compound & space group & theory & remark & result \\
\hline
Cr2Pd5Bi & No. 55 & ML-r²SCAN & - & plasma frequency 2.8 eV \\
HSi2N3 & No. 60 & ML-HSE06 & - & estimated band gap 6.2 eV \\
matlockite-type BiOCl (001)–Pd (111) interface & - & ML-r2SCAN+rVV10 with HSE06 band edges & - & electron barrier 0.2 eV \\
YZn/α-Ga2O3 (0001) metal-semiconductor junction & - & ML-r2SCAN with HSE06 band edges & this method failed a lab check & electron barrier 0.0 eV \\
Cu3SnO4 & No. 12 & ML-r2SCAN+U & - & hole mass 3 m_e \\
K3SbSe3 & No. 12 & ML-r²SCAN & - & shear modulus 7 GPa \\
Ti6GaC(0001) surface & No. 148 & ML-r²SCAN & - & work function 4.4 eV \\
thortveitite-type Sc2Si2O7 (111)–Ca (111) interface & - & ML-r2SCAN+rVV10 & this method failed a lab check & work of separation 1.2 J/m² \\
P6/mmm MgB2(0001) on I-4 Cu2ZnGeTe4(001) & - & ML-r2SCAN+rVV10 & this method failed a lab check & work of separation 1.9 J/m² \\
BaAl2Ge & No. 6 & ML-r²SCAN & - & plasma energy in r2SCAN 2.3 eV \\
ZnC2H3VO3·H2O & Pmn21 & ML-HSE06 & - & electronic permittivity 2.7 \\
GdInTe3 & C2/m & ML-HSE06+D3 & - & energy of formation -1.0 eV per atom \\